Surrogate-model predictions

With ML-HSE06, we obtain for Sr on La's site next to interstitial K in rhombohedral LaAlO3 (remark: shallow levels aren't counted) an energy of the +2/+1 transition above the valence band top of 0.02 eV.
With ML-predicted HSE06, we obtain for the nearest-neighbour pair of the Sn-on-Hf substitution and Lu substituting for Hf in monoclinic HfO2 (space group P21/c) (remark: shallow levels aren't counted) a thermodynamic charge transition level (0/-1) from the valence band of 0.58 eV.
With surrogate HSE06, we obtain for a silicon interstitial beside an extra, interstitial nickel atom in diamond cubic Si (remark: shallow levels aren't counted) a (0/-1) level measured from the valence band maximum of 1.04 eV.
With ML-HSE06, we obtain for Ge on C's site next to a vacancy of C in diamond (remark: shallow levels aren't counted) a ε(+1/0) above the valence band maximum of 0.3 eV.
Calculations on one P atom in place of a host F atom with P on the F sublattice as its nearest neighbour in fluorite CaF2 with ML-estimated HSE06 (remark: shallow levels aren't counted) yield a transition level above valence band (-1/-2) of 6.47 eV.
Calculations on one Zn atom in place of a host Mg atom and Fe at an interstitial site side by side in rock-salt MgO with ML-HSE06 (remark: shallow levels aren't counted) yield a transition level for +3/+2 relative to the VBM of 1.37 eV.
Calculations on C occupying one Y site as a nearest neighbour of W substituting for Y in bixbyite Y2O3 with ML-estimated HSE06 (remark: shallow levels aren't counted) yield a thermodynamic +2/0 level above the valence band of 3.71 eV.
With estimated HSE06, we obtain for Be on Si's site next to C on N's site in orthorhombic Si2N2O (remark: shallow levels aren't counted) a transition level for -1/-2 relative to the VBM of 2.81 eV.